Machine-learning estimates.

Q: What does ML-r2SCAN meta-GGA give for amorphous Ti<sub>80</sub>Cu<sub>20</sub> (remark: a learned potential made the glass)?
A: The density (d) is 5.24 g cm⁻³.

Q: What does ML-r2SCAN+rVV10 give for amorphous 61.1SnO<sub>2</sub>·19.8In<sub>2</sub>O<sub>3</sub>·19.2ZrO<sub>2</sub> (remark: a learned potential made the glass)?
A: The density (d) is 6.48 g cm⁻³.

Q: What does ML-r2SCAN meta-GGA give for amorphous Fe<sub>84</sub>Ge<sub>6</sub>B<sub>10</sub> (remark: a learned potential made the glass)?
A: The density (d) is 7.53 g cm⁻³.

Q: What does ML-r2SCAN+rVV10 give for amorphous Ga<sub>11</sub>Ge<sub>17</sub>Te<sub>35</sub>Se<sub>37</sub> (remark: a learned potential made the glass)?
A: The density (d) is 4.92 g cm⁻³.

Q: What does ML-r2SCAN meta-GGA give for amorphous Mg56Ca31Zr13 (remark: a learned potential made the glass)?
A: The density (d) is 2.20 g cm⁻³.

Q: What does ML-r2SCAN+rVV10 give for amorphous Ge31Sb9Se60 (remark: a learned potential made the glass)?
A: The density (d) is 4.59 g cm⁻³.

Q: What does ML-r2SCAN+rVV10 give for amorphous Ba78Zn15Ga7 oxide (remark: a learned potential made the glass)?
A: The density (d) is 5.57 g cm⁻³.

Task: estimate the ML-r2SCAN+rVV10 result for amorphous B53Si21Fe17Mg9 oxide (remark: a learned potential made the glass).
Answer: density (d) 2.51 g cm⁻³

Task: estimate the ML-r2SCAN+rVV10 result for amorphous Zr<sub>10</sub>Si<sub>28</sub>Se<sub>62</sub> (remark: a learned potential made the glass).
Answer: density (d) 3.60 g cm⁻³

Task: estimate the ML-r2SCAN+rVV10 result for amorphous 85.7SiO<sub>2</sub>·14.3Ga<sub>2</sub>O<sub>3</sub> (remark: a learned potential made the glass).
Answer: density (d) 2.68 g cm⁻³

Task: estimate the ML-r2SCAN+rVV10 result for amorphous 53SrO·24SnO<sub>2</sub>·23SiO<sub>2</sub> (remark: a learned potential made the glass).
Answer: density (d) 4.58 g cm⁻³

Q: What does ML-r2SCAN+rVV10 give for amorphous Al40Si35Hf25 oxide (remark: a learned potential made the glass)?
A: The density (d) is 4.51 g cm⁻³.